Estimated by a model fitted to DFT

At the estimated r²SCAN+rVV10 level, Bi(0001) [R-3m] on TiGe₂(010) [Fddd] shows a work of separation of 0.74 J m-2.
At the estimated r²SCAN+rVV10 level, Cu(100) [Fm-3m] on ZrCl₂(0001) [R3m] (remark: this method failed a lab check: work of separation) shows a work of separation of 0.36 J m-2.
At the estimated r²SCAN+rVV10 level, the Au(111)–WO₃(010) interface (remark: this method failed a lab check: a work of adhesion's change between two substrates) shows a work of separation of 0.38 J m-2.
At the estimated r²SCAN+rVV10 level, NiSb(0001) [P6₃/mmc] on ZrIr₃(110) [Pm-3m] shows a work of separation of 4.04 J m-2.
According to estimated r²SCAN+rVV10, NiS(10-11) [R3m] on YPd₃(100) [Pm-3m] has a work of separation of 2.68 J m-2.
At the estimated r²SCAN+rVV10 level, P-3m1 Sc2C(0001) on P42/mnm MoO2(101) shows a work of separation of 3.99 J m-2.
According to estimated r²SCAN+rVV10, Ba₃Nb₂O₈(0001) [R-3m] on Ag₂SeO₄(001) [Fddd] has a work of separation of 0.52 J m-2.
At the estimated r²SCAN+rVV10 level, ZrRu(100) [Pm-3m] on Ni₃P(110) [I-4] shows a work of separation of 3.86 J m-2.
At the estimated r²SCAN+rVV10 level, Mn₃Ga(001) [I4/mmm] on SnO(001) [P4/nmm] (remark: this method failed a lab check: work of separation) shows a work of separation of 1.31 J m-2.
According to estimated r²SCAN+rVV10, Tm(10-10) [P6₃/mmc] on ScTaO₄(110) [P2/c] (remark: this method failed a lab check: work of separation) has a work of separation of 1.97 J m-2.
At the estimated r²SCAN+rVV10 level, Fm-3m ScB12(110) on F-43m GaP(110) (remark: this method failed a lab check: work of separation) shows a work of separation of 2.47 J m-2.
At the estimated r²SCAN+rVV10 level, Pm-3m YbHg(100) on Cmc21 SrBi2Ta2O9(100) (remark: this method failed a lab check: work of separation) shows a work of separation of 2.72 J m-2.